Predictions of a model fitted to DFT for materials that may not exist

## Si–Sr–O–N glass (30 at.% Si, 7 at.% Sr, 54.8 at.% O and 8.2 at.% N)
ML-r2SCAN results
remark: a learned potential made the glass
form. energy: -2.72 eV/atom

## amorphous Sb37As8S23Te32
ML-r2SCAN+D3 results
remark: a learned potential made the glass
form. energy: -0.07 eV/atom

## amorphous La61As21Ta18 oxide
ML-r2SCAN results
remark: a learned potential made the glass
form. energy: -3.20 eV/atom

## GeSbTeS glass (atomic ratio Ge:Sb:Te:S = 9:23:59:9)
ML-r2SCAN+D3 results
remark: a learned potential made the glass
form. energy: -0.01 eV/atom

## SiAsTe glass (atomic ratio Si:As:Te = 5:46:49)
ML-r2SCAN+D3 results
remark: a learned potential made the glass
form. energy: 0.11 eV/atom

## SiAsTeSe glass (atomic ratio Si:As:Te:Se = 6:31:24:39)
ML-r2SCAN+D3 results
remark: a learned potential made the glass
form. energy: -0.03 eV/atom

## amorphous Si49Y34Ti17 oxynitride with 23% N
ML-r2SCAN results
remark: a learned potential made the glass
form. energy: -2.80 eV/atom

## Mg–Si–La–O–N glass (25.5 at.% Mg, 14.2 at.% Si, 3.5 at.% La, 52.3 at.% O and 4.5 at.% N)
ML-r2SCAN results
remark: a learned potential made the glass
form. energy: -2.84 eV/atom

## SiAsS glass (atomic ratio Si:As:S = 39:13:48)
ML-r2SCAN+D3 results
remark: a learned potential made the glass
form. energy: -0.40 eV/atom

## La15.3Si14.2Sr4.5Ti3.4O62.6 glass
ML-r2SCAN results
remark: a learned potential made the glass
form. energy: -3.38 eV/atom

## Si–La–Sc–O–N glass (21 at.% Si, 15 at.% La, 1.5 at.% Sc, 53.7 at.% O and 8.7 at.% N)
ML-r2SCAN results
remark: a learned potential made the glass
form. energy: -3.04 eV/atom

## GeAsSbSe glass (atomic ratio Ge:As:Sb:Se = 8:35:10:47)
ML-r2SCAN+D3 results
remark: a learned potential made the glass
form. energy: -0.05 eV/atom

## GeTeSe glass (atomic ratio Ge:Te:Se = 18:63:19)
ML-r2SCAN+D3 results
remark: a learned potential made the glass
form. energy: 0.02 eV/atom

## Ga–Mg–O–N glass (29.7 at.% Ga, 14 at.% Mg, 51.8 at.% O and 4.5 at.% N)
ML-r2SCAN results
remark: a learned potential made the glass
form. energy: -2.26 eV/atom

## GeSiAsSe glass (atomic ratio Ge:Si:As:Se = 36:14:9:41)
ML-r2SCAN+D3 results
remark: a learned potential made the glass
form. energy: -0.10 eV/atom

## Al18.8Si8.7Ta5.1La3.6O63.8 glass
ML-r2SCAN results
remark: a learned potential made the glass
form. energy: -3.12 eV/atom

## amorphous Si48Sr35Ta9Ti8 oxide
ML-r2SCAN results
remark: a learned potential made the glass
form. energy: -3.12 eV/atom

## GaGeSiTe glass (atomic ratio Ga:Ge:Si:Te = 17:16:4:63)
ML-r2SCAN+D3 results
remark: a learned potential made the glass
form. energy: -0.09 eV/atom

## amorphous As38Sb6Se30Si26
ML-r2SCAN+D3 results
remark: a learned potential made the glass
form. energy: -0.09 eV/atom

## GaSbSeS glass (atomic ratio Ga:Sb:Se:S = 33:22:40:5)
ML-r2SCAN+D3 results
remark: a learned potential made the glass
form. energy: -0.39 eV/atom

## SbTeSe glass (atomic ratio Sb:Te:Se = 18:36:46)
ML-r2SCAN+D3 results
remark: a learned potential made the glass
form. energy: -0.01 eV/atom

## amorphous Ge31S10As6Te43Se10
ML-r2SCAN+D3 results
remark: a learned potential made the glass
form. energy: -0.01 eV/atom

## SbSeS glass (atomic ratio Sb:Se:S = 75:4:21)
ML-r2SCAN+D3 results
remark: a learned potential made the glass
form. energy: -0.03 eV/atom

## GaSbSeS glass (atomic ratio Ga:Sb:Se:S = 5:4:80:11)
ML-r2SCAN+D3 results
remark: a learned potential made the glass
form. energy: 0.00 eV/atom